We used a machine-learned model to estimate what the named method would give for every value below; these are not calculations or measurements. Some random noise has been added.

Modelling an interstitial molybdenum atom at the plane of contact between a-Ga2O3 and Si3Ge (001) (remark: an idealized interface; a learned potential made the glass) with ML-predicted r2SCAN, one finds that the best-site segregation energy is -0.2 eV.
Evaluating the work of separation after relaxation for the Cu (111)/RuO2 (110) interface after the addition of 1.3e15 atoms/cm² of oxygen (remark: not checked against measurements) with ML-predicted r2SCAN gives 1.6 J m-2.
With the ML-predicted r2SCAN functional, the segregation energy (negative when the best interface site is more stable than a site inside the semiconductor) for an interface between Pt and Si (110) containing selenium substituting for Si (remark: an idealized interface) works out to -1.83 eV.
For the neutral-interstitial binding energy for the complex formed when the silver interstitial joins a dopant-vacancy complex of composition NV in diamond-cubic germanium, the ML-predicted HSE06 value is about 3.6 eV.
Based on ML-predicted HSE06, the binding energy Eb for neutral pair from neutral constituents (energy cost of separating the pair) for Mn incorporated on the B sublattice neighboring a native B interstitial (Mn_B–Bᵢ) in cubic BAs is estimated at 1.6 eV.
Modelling an interstitial Mn atom neighboring substitutional Ga on the Ti site (Mn_i–Ga_Ti) in tetragonal strontium titanate (I4/mcm, tetragonal) with ML-predicted HSE06, one finds that the binding energy of the complex for neutral pair from neutral constituents (energy released on pairing) is about 3.5 eV.
Note on Sn (100)/HfSi (210) with 2/3 ML of chlorine between film and substrate (remark: this method has passed no lab check, and failed one on pairs that react): relaxed work of separation with ML-predicted r2SCAN+rVV10 is 0.5 J m-2.
Evaluating the binding energy Eb (energy released on pairing) for neutral defects for the complex formed by a B dopant on a Be site and Zr in an interstitial position (B_{Be}–Zr_{i}) in wurtzite BeO with ML-predicted HSE06 gives 0.7 eV.
The pair binding energy (energy cost of separating the pair) for neutral defects obtained with ML-predicted HSE06 for interstitial Cu next to interstitial Cu in BN (F-43m) is 1.8 eV.
As for Rh (001) bonded to ZrSiO4 (101) with 5.1e14 phosphorus atoms per square centimetre in between (remark: this method failed a lab check: a work of adhesion's change between two substrates), the relaxed separation work with ML-predicted r2SCAN+rVV10 comes out at about 1.3 J m-2.
The predicted association energy (positive = bound) for neutral pair from neutral constituents for the lithium–bromine complex (Li_Ti–Br_O) in rutile (TiO2), using ML-predicted HSE06, is about 4.7 eV.
For B on Si's site next to S on Si's site in zinc-blende SiGe (F-43m, an ordered alloy), the E_bind for neutral pair from neutral constituents (energy cost of separating the pair) at the ML-predicted HSE06 level of theory is 1.4 eV.
For a system consisting of a vacancy with two Ga and one Se on neighbouring lattice sites in diamond-cubic Ge (Fd-3m), the ML-predicted HSE06 total binding energy (fully separated minus clustered, neutral charge states throughout) is 3.17 eV.
System: N on Si's site next to interstitial C in diamond cubic Si (Fd-3m); functional: ML-predicted HSE06; binding energy (energy released on pairing) for neutral defects: 2.5 eV.
The predicted association energy (neutral defects, energy released on pairing) for the Be–Al complex (Be_Hf–Al_i) in HfSiO4 (hafnium silicate) (I4_1/amd), using ML-predicted HSE06, is 9.8 eV.
According to ML-predicted HSE06, the pairing energy (energy cost of separating the pair) for neutral defects for Mo at an interstitial site paired with C at the O position in cassiterite (tin(IV) oxide) equals 4.7 eV.
